Surrogate-model predictions

| crystal | space group | case | method | remark | result |
|---|---|---|---|---|---|
| quartz-type GeO2 | - | Cl_O-N_O pair | ML-predicted HSE06 | - | binding energy (positive if they attract) (Cl_O(+1) + N_O(+1) → Cl_O–N_O(+2)) -0.41 eV |
| TiO2 | - | P atom at an interstitial site with charge +3, anatase | ML-predicted r2SCAN | - | energy barrier for diffusion (excluding formation) 1.65 eV |
| HfO2 | Pca21 | B on Hf's site next to Ta on Hf's site | ML-estimated HSE06 | - | binding energy (positive if they attract) (B_Hf(+2) + Ta_Hf(+1) → B_Hf–Ta_Hf(+3)) 0.18 eV |
| BeO | P63mc | interstitial tungsten diffusion, wurtzite, charge +2 | ML-predicted r2SCAN | - | activation energy for migration 2.09 eV |
| wurtzite GaN | P63mc | nearest-neighbour pair of one C atom in an interstitial position and the Si_Ga substitutional defect | ML-estimated HSE06 | - | neutral-state association energy 1.28 eV |
| zinc-blende InP | - | +2 state of Ba(i) | ML-predicted HSE06 | - | kinetic barrier to long-range diffusion 1.31 eV |
| antiferrodistortive SrTiO3 | - | vacant Sr site paired with one Ga atom in place of a host Ti atom at nearest-neighbour distance | ML-estimated HSE06 | - | binding energy for all-neutral constituents 0.55 eV |
| hexagonal La2O3 | - | nearest-neighbor pair of Cl on the O site and Al at a La site | ML-predicted HSE06 | shallow levels aren't counted | ε(+3/+1) − E_V 0.65 eV |